Output of a DFT surrogate:

ML-r²SCAN+rVV10 run on Tl(0001) bonded to β-gallia-structured Ga₂O₃(010) (remark: this method failed a lab check) finished: work of adhesion W_ad (at most 2γ_metal) = 0.9 J m-2
ML-r²SCAN+rVV10 run on Ga(010) bonded to YF₃(010) (remark: this method failed a lab check) finished: work of adhesion W_ad (at most 2γ_metal) = 0.27 J m-2
ML-r²SCAN+rVV10 run on CuPd(110) bonded to quartz-structured GeO₂(0001) (remark: this method failed a lab check) finished: work of adhesion W_ad (at most 2γ_metal) = 0.48 J m-2
ML-r²SCAN+rVV10 run on CuPd(110) bonded to Ti-ended Ti₅Si₃(0001) (remark: this method failed a lab check) finished: work of adhesion W_ad (at most 2γ_metal) = 3.8 J m-2
ML-r²SCAN+rVV10 run on Ga(010) bonded to diamond-structured C(110) (remark: this method failed a lab check) finished: work of adhesion W_ad (at most 2γ_metal) = 2.6 J m-2
ML-r²SCAN+rVV10 run on Ta(110) bonded to Y₂Si₂O₇(110) (remark: this method failed a lab check) finished: work of adhesion W_ad (at most 2γ_metal) = 1.5 J m-2
ML-r²SCAN+rVV10 run on TiN(001) bonded to zinc blende-structured BN(110) (remark: this method failed a lab check) finished: work of adhesion W_ad (at most 2γ_metal) = 0.8 J m-2
ML-r²SCAN+rVV10 run on W(110) bonded to Zr-ended ZrB₂(0001) (remark: this method failed a lab check) finished: work of adhesion W_ad (at most 2γ_metal) = 5 J m-2
ML-r²SCAN+rVV10 run on Cu(111) on VN(110) (rock salt structure) (remark: this method failed a lab check) finished: work of adhesion W_ad (at most 2γ_metal) = 2.8 J m-2
ML-r²SCAN+rVV10 run on Pb(111) on O-ended PdCoO2(0001) (delafossite structure) (remark: this method failed a lab check) finished: work of adhesion W_ad (at most 2γ_metal) = 1.0 J m-2
ML-r²SCAN+rVV10 run on Ni(111) bonded to HfN(110) (remark: this method failed a lab check) finished: work of adhesion W_ad (at most 2γ_metal) = 3.9 J m-2
ML-r²SCAN+rVV10 run on Be(0001) on ZrO2-ended BaZrO3(001) (cubic perovskite structure) (remark: this method failed a lab check) finished: work of adhesion W_ad (at most 2γ_metal) = 1.0 J m-2
ML-r²SCAN+rVV10 run on CuZn(110) bonded to Li-ended LiAlO₂(101) (remark: this method failed a lab check) finished: work of adhesion W_ad (at most 2γ_metal) = 0.6 J m-2
ML-r²SCAN+rVV10 run on Al(001) bonded to Sr-ended SrHfO₃(101) (remark: this method failed a lab check) finished: work of adhesion W_ad (at most 2γ_metal) = 1.1 J m-2
ML-r²SCAN+rVV10 run on Y(0001) on ZrO2(101) (tetragonal zirconia structure) (remark: this method failed a lab check) finished: work of adhesion W_ad (at most 2γ_metal) = 2.2 J m-2
ML-r²SCAN+rVV10 run on Al(111) bonded to Sr-ended SrHfO₃(101) (remark: this method failed a lab check) finished: work of adhesion W_ad (at most 2γ_metal) = 1.0 J m-2